Estimates, from a fitted model

Columns: ML-estimated volume per atom [Å³]; ML-estimated Young's modulus [GPa]; ML-estimated point of fusion [K]
SiMo2O6: 10.4 254 1700
NaTi2P3Se12: 26 26.7 840
O4BrRb2: 19.8 24.6 760
K3TcGe4O2N4: 16.7 98 1300
Y7C2Cl12N: 23 54 1200
H2I6MoF3: 28 13.3 380
Cs4Cd3F10 (C2/c, No. 15): 19.1 50.0 1100
ZrCo5: 12.9 189 1700
Sm4Ta4Nb4O23: 12.8 185 2200
ScPCa2: 29 55 1500
CdP3H13Na3NO6 (R-3, No. 148): 11.1 30.5 550
LaAs12Ir4: 18.7 191 1700
Ba4Pr2V2NiO13: 15.3 115 1800
Ag2As2H10C4Se7N: 16.2 17.5 520
CaAuPb: 25 64 1100
Ho2Ti4SO14: 12.0 146 1700
SrMgSi2O6: 11.6 160 1700
Ti3Mg3O: 16.5 134 1500
MgNi2As2 (P-3m1, No. 164): 15.1 96 1300
Cd0.1Zn0.9Cr2Se4: 21 83 1500
La2Eu2Mn3Cr4O15: 11.6 189 1900
Te2NiPbO6: 15.1 69 1100
ZrWO5 (Pcca, No. 54): 16.2 105 1900
Sm2Ge2O7 (samarium pyrogermanate): 13.2 154 1800
AuSI (R-3m, No. 166): 29 23.2 610
Pd4CoAl5: 13.8 173 1700
Ca3Fe3O8: 12.0 157 1800
CaAg6I12: 35 17.0 640
BrGe2Pr3S8: 24 62 1400
GdTa2BrO4 (P4/mmm, No. 123): 15.0 146 2100
InN0.96O0.04: 15.2 146 1600
Y2Mg3Ge3O12: 11.8 174 1900